# Output of a DFT surrogate for materials that may not exist

* K$_{2}$NaB$_{3}$Mo$_{2}$Xe$_{4}$F$_{12}$ [I$\bar{4}$, No. 82]: ML-r²SCAN and r²SCAN+rVV10 ε$_{s}$ 5.02
* Cu$_{2}$MoO$_{5}$ [I4$_{1}$/a, No. 88]: ML-HSE06 ε$_{s}$ 10.3
* Sn2GeSe4 [Pnma]: ML-r²SCAN and r²SCAN+rVV10 ε$_{s}$ 26.7
* Al$_{2}$Te$_{4}$S$_{11}$ [C2/c, No. 15]: ML-r²SCANh ε$_{s}$ 22.1
* In$_{3}$CoO$_{6}$ [Cmc2$_{1}$, No. 36]: ML-r²SCAN+U and HSE06 ε$_{s}$ 15.3
* ordered AgGa$_{0.5}$Al$_{0.5}$Se$_{0.5}$Te$_{1.5}$ [P1, No. 1]: ML-r2SCAN ε$_{s}$ 10.6
* Ga7ScN8 [Cm]: ML-r2SCAN ε$_{s}$ 10.5
* K$_{2}$NO$_{3}$F [Pnma, No. 62]: ML-r2SCAN ε$_{s}$ 5.58
* beryllium titanate [R$\bar{3}$, No. 148]: ML-r²SCANh ε$_{s}$ 22.0
* NaCrP2O7 [P-3m1]: ML-r²SCAN+U and HSE06 ε$_{s}$ 7.4
* KSnBrF$_{2}$ [P1, No. 1]: ML-r²SCAN and r²SCAN+rVV10 ε$_{s}$ 9.9
* CaMg$_{2}$(PO$_{4}$)$_{2}$ [P$\bar{3}$, No. 147]: ML-r2SCAN ε$_{s}$ 6.29